{"formula": "ScAgSi", "sg": "P-62m", "case": "(30-31) surface", "xc": "ML-RPBE", "E_ads of CO (RPBE) [eV]": -1.19}
{"formula": "β-AlIn0.25Ga0.75O3/β-Al0.5In0.25Ga1.25O3 heterojunction on a (010) β-Ga2O3 substrate", "xc": "an ML model of a dielectric-dependent hybrid + spin-orbit coupling", "remark": "this method failed a lab check", "band offset VBM(β-AlIn0.25Ga0.75O3) − VBM(β-Al0.5In0.25Ga1.25O3) [eV]": -0.18}
{"formula": "Hf4TaTe2", "sg": "P63/mmc", "case": "(10-10) surface", "xc": "ML-r2SCAN", "specific surface energy [J m⁻²]": 0.94}
{"formula": "C8H5F2N3S", "sg": "P21/c, no. 14", "xc": "ML-r²SCAN+rVV10", "remark": "without LO-TO splitting", "highest phonon wavenumber at q = 0 (without LO–TO splitting) [cm^-1]": 3191}
{"formula": "a-Ge0.18Sb0.36Te0.16Se0.3", "xc": "ML-r²SCAN+D3", "remark": "a learned potential made the glass", "formation energy [eV per atom]": -0.05}
{"formula": "cubic LaPd3(110)/cubic MgAl2O4(110) contact", "xc": "ML-r²SCAN+rVV10 with HSE06 band edges", "remark": "this method failed a lab check", "electron barrier height [eV]": 3.31}
{"formula": "In0.3125Ga0.6875As0.3125Sb0.6875/Hg0.375Zn0.625S heterojunction on a (001) InP substrate", "xc": "ML-HSE06 + spin-orbit coupling", "remark": "this method failed a lab check", "band offset VBM(In0.3125Ga0.6875As0.3125Sb0.6875) − VBM(Hg0.375Zn0.625S) [eV]": 1.47}
{"formula": "amorphous Si0.5Zn0.5O1.29N0.14 on GaN", "xc": "ML-r²SCAN with hybrid band edges", "remark": "a learned potential made the glass; this method failed a lab check", "band offset CBM(Si0.5Zn0.5O1.29N0.14) − CBM(GaN) [eV]": 1.82}